RhTe2 on H-terminated diamond(110) was studied in ML-r2SCAN with HSE06 band edges (remark: this method failed a lab check), where its n-type barrier height equals 4.91 eV. Er$_{3}$Si$_{5}$ on top of GaN (10$\bar{1}$0) was studied in ML-r2SCAN with HSE06 band edges (remark: this method failed a lab check; 4f levels left out), where its n-type barrier height equals 0.66 eV. Ti$_{3}$Ir on top of Ga$_{2}$AsP (001) was studied in ML-r2SCAN with HSE06 band edges (remark: this method failed a lab check), where its n-type barrier height equals 0.92 eV. AuCu$_{3}$ on top of Ge (111) was studied in ML-r2SCAN with HSE06 band edges (remark: this method failed a lab check), where its n-type barrier height equals 0.65 eV. Within ML-r2SCAN with HSE06 band edges, NiSb on InAlAs2(001) (remark: this method failed a lab check) is found to have an n-type barrier height of 0.63 eV. Within ML-r2SCAN with HSE06 band edges, MgCu$_{2}$ on top of AlGaAs$_{2}$ (110) (remark: this method failed a lab check) is found to have an n-type barrier height of 0.86 eV. LaB$_{6}$ on top of ZnS (110) was studied in ML-r2SCAN with HSE06 band edges (remark: this method failed a lab check), where its n-type barrier height equals 1.20 eV. ScAg$_{4}$ on top of GaN (0001) was studied in ML-r2SCAN with HSE06 band edges (remark: this method failed a lab check), where its n-type barrier height equals 0.94 eV. TiAl2 on AlGaAs2(001) was studied in ML-r2SCAN with HSE06 band edges (remark: this method failed a lab check), where its n-type barrier height equals 0.73 eV. YIn3 on GaP(001) was studied in ML-r2SCAN with HSE06 band edges (remark: this method failed a lab check), where its n-type barrier height equals 0.85 eV. Mo$_{3}$P on top of 6H-SiC (000$\bar{1}$) was studied in ML-r2SCAN with HSE06 band edges (remark: this method failed a lab check), where its n-type barrier height equals 1.18 eV. Within ML-r2SCAN with HSE06 band edges, TaB on top of AlN (000$\bar{1}$) (remark: this method failed a lab check) is found to have an n-type barrier height of 1.90 eV.